Machine-learning estimates, not calculations

P2₁/c As₂S₃(010) with a P3̄m1 Ni₂In₃(0001) overlayer was studied in surrogate r2SCAN+rVV10 (remark: this method failed a lab check: work of separation), where its W_sep equals 0.5 J m-2.
Within surrogate r2SCAN+rVV10, C2/m Zn₂V₂O₇(110) with a P2₁3 OsSi(100) overlayer is found to have a W_sep of 1.6 J m-2.
V(110) on top of β-gallia-structured Ga₂O₃(100) was studied in surrogate r2SCAN+rVV10 (remark: this method failed a lab check: a work of adhesion's change between two substrates), where its W_sep equals 2.46 J m-2.
R32 Ni3Se2(10-11) on P63/mmc AuSn(10-11) was studied in surrogate r2SCAN+rVV10, where its W_sep equals 1.09 J m-2.
Fm-3m ZrO2(110) on I-42d CuAlS2(110) was studied in surrogate r2SCAN+rVV10, where its W_sep equals 1.75 J m-2.
I4₁md NbP(101) with a Fd3̄m TiW(111) [bcc (111)] overlayer was studied in surrogate r2SCAN+rVV10, where its W_sep equals 4.6 J m-2.
Within surrogate r2SCAN+rVV10, Bi(0001) on top of NbC(110) (remark: this method has passed no lab check, and failed one on pairs that react) is found to have a W_sep of 1.24 J m-2.
P6₃/mmc Ru(0001) with a C2/m NbSb₂(101̄) overlayer was studied in surrogate r2SCAN+rVV10, where its W_sep equals 2.55 J m-2.